Within ML-r²SCAN, Ce3Zr9H4 (space group R-3m) is found to have a shear modulus of elasticity of 34.9 GPa. Ba4Sr2Sn2C (space group R3) was studied in ML-r²SCAN, where its shear modulus of elasticity equals 15.2 GPa. Within ML-r²SCAN, K4OI2 (space group I4/mmm) is found to have a shear modulus of elasticity of 8.1 GPa. ScAsS3 (space group Pnma) was studied in ML-r2SCAN+rVV10, where its shear modulus of elasticity equals 20.7 GPa. Sc2S3 (space group P21/m) was studied in ML-r²SCAN, where its shear modulus of elasticity equals 32.8 GPa. AlAgSn (space group Pnma) was studied in ML-r²SCAN, where its shear modulus of elasticity equals 17.3 GPa. Within ML-r2SCAN+rVV10, LiMn3Si6 (space group P4/nmm) is found to have a shear modulus of elasticity of 111 GPa. Within ML-PBEsol, Sc4Ni3Sn (space group P4/mmm) is found to have a shear modulus of elasticity of 41.1 GPa. Cu6Ge3Ir2Pd20Pt4 (space group Fmmm) was studied in ML-r²SCAN, where its shear modulus of elasticity equals 56 GPa. SnNb2Te4 (space group C2/m) was studied in ML-r²SCAN, where its shear modulus of elasticity equals 25.2 GPa. Within ML-r²SCAN, CdHf4(AsO4)6 (space group P-1) is found to have a shear modulus of elasticity of 40.5 GPa. BeAl2VO6 (space group P21/c) was studied in ML-r2SCAN+U, where its shear modulus of elasticity equals 142 GPa. Fe2Ru3Ga (space group P4/mmm) was studied in ML-r²SCAN, where its shear modulus of elasticity equals 116 GPa. Within ML-r²SCAN, Sr3In2Ga4 (space group C2/m) is found to have a shear modulus of elasticity of 31.5 GPa. CaMnGeS4 (space group P21/c) was studied in ML-r2SCAN+U, where its shear modulus of elasticity equals 20.4 GPa. Within ML-r²SCAN, YSc7B24O48 (space group P1) is found to have a shear modulus of elasticity of 25.8 GPa.